Machine-learning estimates, not calculations

compound & method & remark & interface separation energy [J m⁻²] \\
\hline
Pm-3m MgPd(110) on P-421m BaTe3(001) & ML-predicted r2SCAN+rVV10 & this method failed a lab check: work of separation & 1.3 \\